According to ML-r²SCAN+rVV10, Fm-3m KBr(100) on Fm-3m CaO(100) has an interface dipole potential of 0.00 eV.
At the ML-r²SCAN+rVV10 level, P4/mmm MnPt(001) on P42/mnm SnO2(110) shows an interface dipole potential of -1.62 eV.
At the ML-r²SCAN+rVV10 level, a cubic AgCl(111)/chalcopyrite MgGeP2(110) stack shows an interface dipole potential of 0.28 eV.
According to ML-r²SCAN+rVV10, a cubic ZnSe(111)A/cubic TlBr(110) stack has an interface dipole potential of 0.41 eV.
At the ML-r²SCAN+rVV10 level, a pyrochlore Gd2Ti2O7(110)/cubic Mg2Sn(110) stack shows an interface dipole potential of -1.21 eV.
At the ML-r²SCAN+rVV10 level, P-6m2 MoP(10-10) on F-43m InAs(100), fit 3 shows an interface dipole potential of 0.42 eV.
According to ML-r²SCAN+rVV10, Pnma Cr3C2(001) on R-3m SnSb2Te4(0001) has an interface dipole potential of 0.42 eV.
According to ML-r²SCAN+rVV10, a cubic NaCl(110)/orthorhombic Sr2Ge(001) stack has an interface dipole potential of -0.50 eV.
At the ML-r²SCAN+rVV10 level, a zircon-type CaCrO4(101)/orthorhombic K2S3(110) stack shows an interface dipole potential of -0.02 eV.
At the ML-r²SCAN+rVV10 level, a hexagonal Ti2AlC(0001)/cubic ZnGa2O4(110) stack shows an interface dipole potential of 0.07 eV.
According to ML-r²SCAN+rVV10, a rhombohedral NaHoS2(10-14)/cubic PbTiO3(100) stack has an interface dipole potential of 0.41 eV.
According to ML-r²SCAN+rVV10, a cubic Li2Se(110)/cubic Ca3SnO(100) stack has an interface dipole potential of 0.43 eV.
At the ML-r²SCAN+rVV10 level, a δ-NbN(100)/anti-Ruddlesden–Popper Ca4Bi2O(001) stack, fit 2 shows an interface dipole potential of -0.03 eV.
According to ML-r²SCAN+rVV10, Cmce Bi2TeO6(010) on C2/c Y2SiO5(11-1) has an interface dipole potential of 1.40 eV.
At the ML-r²SCAN+rVV10 level, a cubic ScSe(100)/pyrochlore Lu2Sn2O7(110) stack, fit 2 shows an interface dipole potential of -0.36 eV.
At the ML-r²SCAN+rVV10 level, a hexagonal YGa2(10-11)/Ag3ZrS4(110) [P-43m] stack shows an interface dipole potential of -0.71 eV.
According to ML-r²SCAN+rVV10, a tetragonal W5Si3(110)/rhombohedral NaTmS2(0001) stack has an interface dipole potential of 3.00 eV.
According to ML-r²SCAN+rVV10, a tetragonal Hg2GeSe4(001)/fluorite CaF2(110) stack, fit 2 has an interface dipole potential of 0.73 eV.
At the ML-r²SCAN+rVV10 level, a tetragonal SmSF(001)/monoclinic ZnSiO3(110) stack shows an interface dipole potential of -0.41 eV.
According to ML-r²SCAN+rVV10, a rhombohedral TiNb3O6(10-11)/hexagonal SrAs(10-10) stack has an interface dipole potential of 1.12 eV.
At the ML-r²SCAN+rVV10 level, a tetragonal TaO2(100)/monoclinic LaTaO4(100) stack shows an interface dipole potential of 2.08 eV.
At the ML-r²SCAN+rVV10 level, a tetragonal K2HgO2(001)/tetragonal SnO2(110) stack, fit 3 shows an interface dipole potential of -2.67 eV.
According to ML-r²SCAN+rVV10, a delafossite PtCoO2(0001)/cubic NaBr(100) stack, fit 2 has an interface dipole potential of 2.65 eV.
At the ML-r²SCAN+rVV10 level, P-4m2 Ga2AsP(001) [zincblende (100)] on I23 Bi12GeO20(100) shows an interface dipole potential of 0.89 eV.
According to ML-r²SCAN+rVV10, a trigonal HfTe2(0001)/cubic LaAlO3(100) stack has an interface dipole potential of 0.20 eV.
At the ML-r²SCAN+rVV10 level, a PbFCl-type BaHCl(001)/tetragonal Bi2O2Se(103) stack shows an interface dipole potential of 0.15 eV.
According to ML-r²SCAN+rVV10, a cubic CdTe(100)/rhombohedral CdCl2(0001) stack has an interface dipole potential of 0.33 eV.
According to ML-r²SCAN+rVV10, a cubic CdS(110)/rhombohedral CaCN2(11-20) stack has an interface dipole potential of 1.63 eV.
According to ML-r²SCAN+rVV10, a cubic ZrMo2(110)/cubic AlP(110) stack has an interface dipole potential of -0.65 eV.
According to ML-r²SCAN+rVV10, I-42d CuBS2(101) on P4/ncc Sr3SiO5(110) has an interface dipole potential of 2.12 eV.
According to ML-r²SCAN+rVV10, P63/mmc Hf(10-10) on Pnma SrCaGe(101) has an interface dipole potential of 1.59 eV.
At the ML-r²SCAN+rVV10 level, P21/c HfO2(11-1) on Pa-3 RuTe2(100) shows an interface dipole potential of 0.07 eV.